Neither calculated nor measured, every value below is a machine-learned model's estimate of what the named method would find. Some random noise has been added.

For the Zr₀.₇La₀.₃O₁.₈₅/Si(001) heterointerface hosting a single Pd interstitial (remark: an idealized interface; a learned potential made the glass), the bulk-to-interface segregation energy expected from estimated r²SCAN is -0.4 eV.
Within the estimated HSE approximation, the pair binding energy (neutral defects, positive = bound) for the complex formed by Zr on a lattice site and In on a lattice site in α-germanium takes the value 0.2 eV.
In estimated r²SCAN, the relaxed film-substrate work of separation associated with the Bi(0001)/MgB-terminated aluminium diboride-structured MgB₂(101̄4) boundary decorated with O at 2.9 atoms per nm² (remark: not checked against measurements) is about 0.5 J m⁻².
Turning to the Zn–O complex (Zn_i–O_i) in zinc-blende cadmium telluride (F-43m, #216), the estimated HSE binding energy (positive if they attract) (between neutral defects) amounts to about 1.9 eV.
The estimated HSE data give the total binding energy (fully separated minus clustered, neutral charge states throughout) for the dopant-decorated vacancy NBi3V in α-germanium as about 6.67 eV.
The interface segregation energy that estimated r²SCAN assigns to an interstitial Ru atom at the interface between Sc₀.₉Al₀.₁O₁.₅ and Si(001) (remark: an idealized interface; a learned potential made the glass) is -0.9 eV.
Note on a vacancy decorated with three C on adjacent substitutional sites in diamond cubic Si (Fd-3m) after capturing one Fe atom in an interstitial position: trap binding energy (last interstitial only, all species neutral, positive if trapped) with estimated HSE is 2.4 eV.
Property: segregation energy; system: interstitial Zr at the boundary between Si(111) and a film of NbCr₂ (relaxed from COD 1524739) (remark: an idealized interface); estimated r²SCAN value: -2.52 eV.
For substitutional Te at the junction of Os and Si(110) (remark: an idealized interface), the dopant segregation energy (positive if the dopant prefers the semiconductor interior to every interface site) expected from estimated r²SCAN is -1.86 eV.
With exchange and correlation described by estimated HSE, the binding energy (positive if they attract) (between neutral defects) for the Cr interstitial paired with a H-on-O substitution in alpha-aluminum(III) oxide (R-3c) is 3.6 eV.
For the W interstitial at the interface between Hf₃Si₂ and Si(111) (remark: an idealized interface), the dopant segregation energy expected from estimated r²SCAN is about -2.4 eV.
Estimated HSE | an Al_Si-S_Si pair in zinc-blende GeSi (an ordered alloy) | binding energy Eb (neutral pair from neutral constituents, energy released on pairing) | 1.6 eV
In estimated HSE, the Eb (energy released on pairing) for neutral pair from neutral constituents associated with the boron–aluminum complex (B_i–Al_i) in zinc-blende gallium(III) phosphide is 1.9 eV.
